These calculated values have been blurred a little, so none is exact

approximate DFT-HSE06 predicts that the (Va_Si + O_C) complex in 3C-SiC (F-43m) has a donor level (0/+) above E_v of 1.76 eV. approximate DFT-HSE06 gives the (Va_P + Zn_Ga) complex in zinc blende GaP an acceptor level (-/0) above E_v of 2.02 eV. approximate DFT-HSE06 gives N on O's site next to a vacancy of O in Si2N2O (Cmc21) a donor level (0/+) above E_v of 1.52 eV. approximate DFT-HSE06 predicts that the (N_O + La_Hf) complex in HfO₂ (Pca2₁) (remark: La_Hf–N_O(+4) has rearranged away from the named sites; La_Hf–N_O(+4) may not be converged) has a transition level (2+/4+) above E_v of 1.44 eV. approximate DFT-HSE06 predicts that the point defect C_O in sapphire (Al₂O₃) has a transition level (0/2+) above E_v of 2.66 eV. approximate DFT-HSE06 gives the (Va_Ga + S_N) complex in wurtzite GaN (remark: S_N–v_Ga can rearrange into a lower defect) a donor level (0/+) above E_v of 0.77 eV. approximate DFT-HSE06 gives the (Hᵢ + Hᵢ) complex in monoclinic ZrO₂ a transition level (2-/0) above E_v of 4.15 eV. approximate DFT-HSE06 gives the (Va_O + B_Si) complex in hafnon (HfSiO₄) a double donor level (+/2+) above E_v of 0.45 eV. approximate DFT-HSE06 predicts that the (O_N + O_N) complex in β-Si₃N₄ (P6₃/m) (remark: the host may rearrange around O_N–O_N(-2)) has a transition level (2-/0) above E_v of 4.26 eV. approximate DFT-HSE06 predicts that the (Va_O + Y_Sn) complex in α-SnO (remark: Y_Sn–v_O(+3) has rearranged away from the named sites; Y_Sn–v_O(+1) has rearranged away from the named sites) has a transition level (+/3+) above E_v of 0.24 eV. approximate DFT-HSE06 predicts that the (Va_Si + As_Si) complex in zinc blende Si₀.₅Ge₀.₅ (atomically ordered alloy) (remark: As_Si–v_Si(-2) can rearrange into a lower defect; As_Si–v_Si(-3) can rearrange into a lower defect) has a triple acceptor level (3-/2-) above E_v of 0.55 eV. approximate DFT-HSE06 predicts that the (Li_Zn + Ag_Zn) complex in zincite (ZnO) has a double acceptor level (2-/-) above E_v of 2 eV. approximate DFT-HSE06 predicts that the (Mg_Si + Al_Si) complex in α-quartz SiO₂ (remark: the host may rearrange around Al_Si–Mg_Si(+1); the host may rearrange around Al_Si–Mg_Si(0)) has a donor level (0/+) above E_v of 0.92 eV. approximate DFT-HSE06 gives the (Ga_Ge + Ga_Ge) complex in rutile GeO₂ (P4₂/mnm) a double acceptor level (2-/-) above E_v of 0.81 eV. approximate DFT-HSE06 gives the (Hᵢ + Fᵢ) complex in InGaZnO₄ (P2/m) (atomically ordered alloy) (remark: F_i–H_i(+2) is lower with its parts further apart; the host may rearrange around F_i–H_i(+2)) a double donor level (+/2+) above E_v of 0.58 eV. approximate DFT-HSE06 predicts that Hf on Ga's site next to a vacancy of Ga in beta-Ga2O3 (C2/m) (remark: the host may rearrange around Hf_Ga–v_Ga(+1); Hf_Ga–v_Ga can rearrange into a lower defect) has a donor level (0/+) above E_v of 0.54 eV.